Surrogate-model predictions

Zr3Te (100) [I-4]/RuO2 (101) [P42/mnm] by ML-predicted r2SCAN+rVV10 → ideal work of separation 4.44 J m-2
Cmcm CrB(021) on Pm-3m PrB6(111) by ML-predicted r2SCAN+rVV10 → ideal work of separation 3.98 J m-2
HfO2 (111) [Fm-3m]/Pb3O4 (110) [Pbam] by ML-predicted r2SCAN+rVV10 → ideal work of separation 0.7 J m-2
V (110) [Im-3m]/KBr (110) [Fm-3m] by ML-predicted r2SCAN+rVV10 (remark: this method failed a lab check: work of separation) → ideal work of separation 0.52 J m-2
I-42d ZnCN2(100) on P63mc BeO(10-10) by ML-predicted r2SCAN+rVV10 → ideal work of separation 0.69 J m-2
Cu (111) [Fm-3m]/GdScO3 (110) [Pnma] by ML-predicted r2SCAN+rVV10 (remark: this method failed a lab check: work of separation) → ideal work of separation 1.1 J m-2
Imm2 Cu2GeTe3(101) on Pnma Cd2GeAs4(100) by ML-predicted r2SCAN+rVV10 (remark: this method failed a lab check: work of separation) → ideal work of separation 0.77 J m-2
Ru (10-10) [P63/mmc]/MgAu (110) [Pm-3m] by ML-predicted r2SCAN+rVV10 → ideal work of separation 3.36 J m-2
Pm-3m MgPd(111) on Im-3m K(110) by ML-predicted r2SCAN+rVV10 → ideal work of separation 1.18 J m-2
Sc3InN (100) [Pm-3m]/YGe3 (010) [Cmcm] by ML-predicted r2SCAN+rVV10 → ideal work of separation 2.77 J m-2
PtTe (0001) [R-3m]/Al (111) [Fm-3m] by ML-predicted r2SCAN+rVV10 → ideal work of separation 0.83 J m-2
Pt (100) [Fm-3m]/K3As (0001) [P63/mmc] by ML-predicted r2SCAN+rVV10 (remark: this method failed a lab check: work of separation) → ideal work of separation 1.26 J m-2